These calculated values have been blurred a little, so none is exact

Within approximate HSE06, a nearest-neighbor pair of N at an O site and substitutional F on the O sublattice in α-quartz GeO2 (remark: F_O–N_O(0) has rearranged away from the named sites) is found to have a binding energy of the neutral pair of 3.78 eV.